compound	symmetry	theory	Im(ε) at 633 nm
orthorhombic Au3 Bi2 In1	Fmmm	ML-r²SCAN	21
hexagonal Co1 Ge1 Mn1	P-62m	ML-r²SCAN	25